{"compound": "Fm-3m CoSi2(111) on P63mc ZnO(0001)A", "method": "ML-r²SCAN+rVV10 with HSE06 band edges", "remark": "this method failed a lab check", "n-type Schottky barrier height [eV]": 0.07}
{"compound": "TaN(11-20) [P-6m2]/monoclinic Ba2ZnO3(001), lattice match 2", "method": "ML-r²SCAN+rVV10 with HSE06 band edges", "remark": "this method failed a lab check", "n-type Schottky barrier height [eV]": 0.85}